Predictions of a model fitted to DFT for real and hypothetical materials

Pd5InBi [P4/mmm] by ML-r2SCAN meta-GGA => solar energy absorption of an opaque layer 33.1 %
Ag3OF [C2/m] by ML-r2SCAN meta-GGA => solar energy absorption of an opaque layer 73.8 %
InZr4As8 [R-3m] by ML-r2SCAN meta-GGA => solar energy absorption of an opaque layer 48.1 %
Sc3Au2Li [P4/mmm] by ML-r2SCAN meta-GGA => solar energy absorption of an opaque layer 41.6 %
Ca2AuSn2 [C2/m] by ML-r2SCAN meta-GGA => solar energy absorption of an opaque layer 51.5 %
CaTa11CrCu4Si24 [P-4m2] by ML-r2SCAN meta-GGA => solar energy absorption of an opaque layer 47.9 %
Hf2IrRh [C2/m] by ML-r2SCAN meta-GGA => solar energy absorption of an opaque layer 45.2 %
Pd2Cu5Au [I4/mmm] by ML-r2SCAN meta-GGA => solar energy absorption of an opaque layer 30.7 %
Ba4Rh3Ag [Pmm2] by ML-r2SCAN meta-GGA => solar energy absorption of an opaque layer 51.2 %
TiCoN [P-62m] by ML-r2SCAN meta-GGA => solar energy absorption of an opaque layer 47.1 %
CuNiCo4Se8 [F-43m] by ML-r2SCAN meta-GGA => solar energy absorption of an opaque layer 52.2 %
CrNiP2 [P21/c] by ML-r2SCAN meta-GGA => solar energy absorption of an opaque layer 47.2 %
Sc3NiAl3Ge2 [P-62m] by ML-r2SCAN meta-GGA => solar energy absorption of an opaque layer 49.4 %
La4RuCu2In [R-3m] by ML-r2SCAN meta-GGA => solar energy absorption of an opaque layer 41.7 %
MgFe3 [Pm-3m] by ML-r2SCAN meta-GGA => solar energy absorption of an opaque layer 35.7 %
CaRh5BiP2 [P-1] by ML-r2SCAN meta-GGA => solar energy absorption of an opaque layer 43.6 %
AuNi3O6 [Pm-3n] by ML-r²SCAN+U => solar energy absorption of an opaque layer 60.4 %
Ba3SrPt4Au2 [R-3m] by ML-r2SCAN meta-GGA => solar energy absorption of an opaque layer 55.6 %
Cs2Pu3UTe7 [Cm] by ML-r²SCAN+rVV10 => solar energy absorption of an opaque layer 78.5 %
Bi9Se4S8 [R-3m] by ML-r²SCAN+rVV10 => solar energy absorption of an opaque layer 57.7 %
AgCo5S8 [F-43m] by ML-r2SCAN meta-GGA => solar energy absorption of an opaque layer 57.3 %
YPdSi2 [R-3m] by ML-r2SCAN meta-GGA => solar energy absorption of an opaque layer 48.0 %
La2Ni2GeP [P-6m2] by ML-r2SCAN meta-GGA => solar energy absorption of an opaque layer 49.1 %
Os2RuF [R3m] by ML-r2SCAN meta-GGA => solar energy absorption of an opaque layer 42.6 %
HgNi2PdSb [P4/mmm] by ML-r2SCAN meta-GGA => solar energy absorption of an opaque layer 40.6 %
GaBe5 [F-43m] by ML-r2SCAN meta-GGA => solar energy absorption of an opaque layer 35.3 %
CuCoIrGe [Cmmm] by ML-r2SCAN meta-GGA => solar energy absorption of an opaque layer 41.1 %
Sr3Sc3GeRu6C7 [I-4m2] by ML-r2SCAN meta-GGA => solar energy absorption of an opaque layer 53.0 %
Si3NiGe3CO [P1] by ML-r2SCAN meta-GGA => solar energy absorption of an opaque layer 56.1 %
Sr4Pd5ZnSe6 [Immm] by ML-r2SCAN meta-GGA => solar energy absorption of an opaque layer 65.9 %
La24Fe4Sb3Ir8Pt [P3] by ML-r2SCAN meta-GGA => solar energy absorption of an opaque layer 46.2 %
LaSr2Au [Cmcm] by ML-r²SCAN+rVV10 => solar energy absorption of an opaque layer 38.8 %